Rough figures, taken from calculations and perturbed at random.

Q: What is the approximate r2SCAN+rVV10 work of separation for trigonal SiTe$_{2}$(10$\bar{1}$0)/cubic TiW(111) [bcc (111)]? A: 3.50 J/m².
The table lists the approximate r2SCAN+rVV10 work of separation for trigonal CaMg$_{2}$N$_{2}$(10$\bar{1}$1)/monoclinic ZnWO$_{4}$(010) as about 1.2 J/m².
The approximate r2SCAN+rVV10 work of separation for monoclinic GdNbO$_{4}$(010)/rhombohedral MgTiO$_{3}$(01$\bar{1}$2) is 2.04 J/m².
Within approximate r2SCAN+rVV10, the work of separation for cubic Rh$_{2}$P(111)/trigonal Ni$_{2}$In$_{3}$(0001) comes to about 2.42 J/m².
With approximate r2SCAN+rVV10, the work of separation for tetragonal RuO$_{2}$(110)/tetragonal Y$_{2}$BiO$_{2}$(103) is 2.9 J/m².
